Rough figures, taken from calculations and perturbed at random.

The approximate r2SCAN migration barrier along [0 0 1] for Ge(i) diffusion in Si3N4 (#176, β-phase, q = 0) is 0.64 eV.
Property: 3D migration barrier; system: Pt(i) diffusion in InP (#216, zinc-blende, q = +1, unpaired electrons: 1); approximate r2SCAN value: about 1.2 eV.
With the approximate r2SCAN functional, the E_mig within the (0 0 1) plane for Ge(i) diffusion in WS2 (#194, bulk 2H, q = +2) (remark: r2SCAN's barrier changed by -0.18 eV from the smaller supercell to the larger, so it may not be converged in the cell's size) works out to about 1.7 eV.
Within the approximate HSE06 approximation, the migration barrier along [0 1 0] for Sn migration by the vacancy mechanism in Al2O3 (C2/m, θ-phase, on Al's site, paired with a vacancy of Al, charge -2) (remark: The r2SCAN search in the smaller supercell gave a path whose top lies 0.3 eV above this path's highest saddle in that same cell) takes the value 2.95 eV.
If you need the 3D migration barrier for Pd(i) diffusion in Y3Al5O12 (#230, garnet, q = +2), approximate r2SCAN gives 0.43 eV.
With the approximate r2SCAN functional, the migration barrier along [0 0 1] for Pt migration by the interstitial mechanism in SiO2 (P3221, α-quartz, charge +2) works out to 0.97 eV.
The approximate HSE06 number for the migration barrier along [0 0 1] of Pt migration by the interstitial mechanism in HfSiO4 (I41/amd, zircon-type, charge +2) is about 0.8 eV.
Here the E_mig within the (0 0 1) plane for diffusion of aluminum-site tin via aluminum vacancies in AlN (#186, wurtzite, q = -2) is given by approximate r2SCAN as 2.28 eV.
For reference, the approximate r2SCAN 3D migration barrier for Hf(i) diffusion in BAs (#216, zinc-blende, q = +2) is 2.43 eV.
Using approximate r2SCAN, we find that the 3D migration barrier for K(i) diffusion in C (#227, diamond-cubic, q = +1) is about 2.19 eV.
The 3D migration barrier obtained with approximate r2SCAN for F(i) diffusion in InP (#216, zinc-blende, q = -1) is 0.86 eV.
For Au(i) diffusion in SiO2 (#154, α-quartz, q = +1), the migration barrier along [0 0 1] at the approximate r2SCAN level of theory is about 0.9 eV.
Density functional theory with approximate HSE06 puts the E_m (along [0 0 1] and possibly other directions) for diffusion of nitrogen-site carbon via nitrogen vacancies in Si3N4 (#176, β-phase, q = 0) (remark: In r2SCAN a form with the empty site further from the guest, or the host further rearranged, lies up to 0.4 eV below the lowest compact form; The program warned of excitonic_instability at the lowest form or on the highest hop, so an electronic state may not be the lowest; At the highest saddle the closed shell isn't the lowest electronic state) at 4.93 eV.
For a system consisting of Al(i) diffusion in La2O3 (#164, hexagonal, q = +3) (remark: The lowest form distorts the whole of the smaller supercell, so paths through it had only the larger one's lighter search; The lowest form's or the saddle's largest moves, in the smaller cell and then in HSE06, add up to over 0.8 Å, so HSE06's value is less sure), the approximate HSE06 E_mig within the (0 0 1) plane is about 1.6 eV.
